{"formula": "Ta2Al8Cu4Au3Br10", "sg": "I4/mmm", "xc": "ML-DFT (r2SCAN)", "second-order elastic constant C11 [GPa]": 81}
{"formula": "Ce3Co2Zn", "sg": "P4/mmm", "xc": "ML-DFT (r2SCAN)", "second-order elastic constant C11 [GPa]": 101}
{"formula": "Lu2Co3Ga", "sg": "P63/mmc", "xc": "ML-DFT (r2SCAN)", "second-order elastic constant C11 [GPa]": 195}
{"formula": "Hf3ZrSb4", "sg": "P3m1", "xc": "ML-DFT (r2SCAN)", "second-order elastic constant C11 [GPa]": 150}
{"formula": "Y2NiBi2Pd", "sg": "P63mc", "xc": "ML-r2SCAN+rVV10", "second-order elastic constant C11 [GPa]": 156}
{"formula": "Mg2Se3Sb", "sg": "P-3m1", "xc": "ML-DFT (r2SCAN)", "second-order elastic constant C11 [GPa]": 100}
{"formula": "Y2Ca", "sg": "R-3m", "xc": "ML-DFT (r2SCAN)", "second-order elastic constant C11 [GPa]": 56}
{"formula": "MgTcC2", "sg": "P63/mmc", "xc": "ML-DFT (r2SCAN)", "second-order elastic constant C11 [GPa]": 399}
{"formula": "Pt3Sc8Ga", "sg": "Pc", "xc": "ML-DFT (r2SCAN)", "second-order elastic constant C11 [GPa]": 135}
{"formula": "KMnZr2F11", "sg": "C2/m", "xc": "ML-r2SCAN+U", "second-order elastic constant C11 [GPa]": 103}
{"formula": "CaBi2SnO6", "sg": "R3", "xc": "ML-DFT (r2SCAN)", "second-order elastic constant C11 [GPa]": 172}
{"formula": "potassium scandium molybdate", "sg": "P-3m1", "xc": "ML-DFT (r2SCAN)", "second-order elastic constant C11 [GPa]": 92}
{"formula": "BSiS3", "sg": "P-31m", "xc": "ML-r2SCAN+rVV10", "second-order elastic constant C11 [GPa]": 168}
{"formula": "IrAs4", "sg": "C2/m", "xc": "ML-DFT (r2SCAN)", "second-order elastic constant C11 [GPa]": 212}
{"formula": "Y4GaGeTe2", "sg": "P2/m", "xc": "ML-r2SCAN+rVV10", "second-order elastic constant C11 [GPa]": 103}
{"formula": "C14H10IN", "sg": "Cc", "xc": "ML-r2SCAN+rVV10", "second-order elastic constant C11 [GPa]": 15}